Estimates for ideal, clean interfaces

| Compound | Method | Remark | Work of separation [J m-2] |
|---|---|---|---|
| film of ScSi(010) on Si(100) | surrogate r2SCAN+rVV10 | this method failed a lab check: work of separation | 2.9 |
| film of Ru₄Si₃(001) on Ir₃Si(001) | surrogate r2SCAN+rVV10 | - | 4.8 |